Throughout this document, values are a machine-learned model's estimates of what the named functional would produce, not calculations or measurements. Some random noise has been added.

If you need the pair stabilization energy (energy saved by combining two neutral defects into a neutral complex) for Si2N2O (Cmc21) containing interstitial Hf and interstitial O as nearest neighbours, estimated HSE06 gives 5.9 eV.
For a single Ga atom replacing Ge where Zr2Si meets Ge(111) (remark: an idealized interface), the segregation energy (best interface site versus semiconductor bulk, negative values favour pile-up) expected from estimated r2SCAN is -0.5 eV.
At the estimated r2SCAN level, the interfacial dopant segregation energy for substitutional Se at the SiGe3(001) face beneath a layer of amorphous Hf0.7Ga0.3O1.85 (remark: an idealized interface; a learned potential made the glass) is about -0.94 eV.
Estimated segregation energy per dopant atom for the Eu (bcc)/Si(001) heterointerface hosting a single Li interstitial (remark: an idealized interface) (estimated r2SCAN): about -1.1 eV.
The estimated r2SCAN+rVV10 number for the relaxed work of separation (cost per unit area of detaching the film, with the impurity on the more favourable face) of the Nb(110)/lithium niobate-type LiTaO3(10-10) interface with B at a coverage of 0.94 ML (remark: this method failed a lab check: a work of adhesion's change between two substrates) is 1.6 J/m2.
For the C_i defect held at the S3V cluster in germanium (remark: all defects neutral), the stepwise interstitial binding energy at the estimated HSE06 level of theory is 1.23 eV.
Evaluating the binding energy (drop in energy from two distant neutral defects to one neutral pair) for substitutional As on the Ge site adjacent to P occupying one Ge site in SiGe, ordered as zinc blende (the real alloy is random) with estimated HSE06 gives 0.11 eV.
The relaxed work of separation (cost per unit area of detaching the film, with the impurity on the more favourable face) that estimated r2SCAN assigns to Bi(0001) deposited over 5.3 C atoms per square nanometre on WO3(-101) (monoclinic tungsten trioxide structure) (remark: not checked against measurements) is 0.1 J/m2.
The table lists the estimated r2SCAN segregation energy for Bi on the Si sublattice at the interface that Si(001) forms with Nb (bcc) (remark: an idealized interface) as about -0.9 eV.
The best-site segregation energy (interface minus semiconductor interior) for Ga on a host lattice site at the interface of CaAl2 on Si(111) (remark: an idealized interface), according to estimated r2SCAN, is about -0.67 eV.
The estimated HSE06 number for the interstitial trapping energy (energy before capture minus energy after, neutral charge states throughout) of a single Be4V defect in silicon with Cr at an interstitial site attached is 2.17 eV.
